Estimated by a model fitted to DFT

Calculations on Sb on Sn's site next to Y on Sn's site in rutile SnO2 (P42/mnm) with estimated HSE06 yield an association energy for p-type limit, EF = Ev (isolated defects minus complex) of -0.03 eV. Calculations on a sodium–silicon defect pair (NaHf–SiHf) in ordered Hf₀.₅Zr₀.₅O₂ (Pc) (compositionally ordered alloy) with surrogate HSE06 yield an association energy for (Na_Hf-Si_Hf)× from Na_Hf× + Si_Hf× (isolated defects minus complex) of 1.41 eV. With ML-predicted HSE06, we obtain for Sn on Ge's site next to interstitial N in rutile GeO2 (P42/mnm) an association energy for n-type limit, EF = Ec (isolated defects minus complex) of 0 eV. With estimated HSE06, we obtain for a pair made of Y at the Cu position and B at the Cu position in cuprite (Cu2O) an association energy for neutral defects (isolated defects minus complex) of -0.77 eV. Calculations on a carbon–lithium defect pair (CO–LiAl) in sapphire (Al₂O₃) with ML-predicted HSE06 yield an association energy for (C_O-Li_Al)× from C_O•• + Li_Al′′ (isolated defects minus complex) of 2.66 eV. With ML-HSE06, we obtain for Nb on Zn's site next to interstitial N in wurtzite ZnO (P63mc) an association energy for (Nb_Zn-Nᵢ)••• from Nb_Zn••• + Nᵢ× (isolated defects minus complex) of 0.45 eV. Calculations on a niobium–lithium defect pair (Nb_B–Liᵢ) in BN (F4̄3m) with estimated HSE06 yield an association energy for (Nb_B-Liᵢ)• from Nb_B× + Liᵢ• (isolated defects minus complex) of 1.07 eV. With ML-predicted HSE06, we obtain for a cadmium–hafnium defect pair (CdGa–HfGa) in GaN an association energy for EF = Ev + Eg/2 (isolated defects minus complex) of 0.56 eV.